ML estimates for possibly hypothetical materials (not simulated directly).

compound  symmetry  functional  plasma frequency [eV]
HgMn₂Se₄  I4₁/amd, tetragonal  ML-r²SCAN  2.00
EuAu₂Cu₂  P4/nmm, tetragonal  ML-r²SCAN  4.20
Ca₂RhPd₃Ga₄  I4̄m2, tetragonal  ML-r²SCAN  4.61
Hf2Rh3In  P-3m1  ML-r²SCAN  3.43
Er₈TeGa₃  P6₃mc, hexagonal  ML-r²SCAN  1.36
Er₂Zr₂FeNiRh₂  Cmmm, orthorhombic  ML-r²SCAN  4.16
Ni₅InP  P4/mmm, tetragonal  ML-r²SCAN  3.04
Pd14CuIn  Amm2  ML-r²SCAN  4.16
Ba₃Cu₃Al  C2/m, monoclinic  ML-r²SCAN  2.23
Ca₃Ga₄Ge₂  C2/m, monoclinic  ML-r²SCAN  2.92
Lu6Sn2O  P-3m1  ML-r²SCAN  2.42
MgAu₁₂Fe₇  R3̄, rhombohedral  ML-r²SCAN  4.23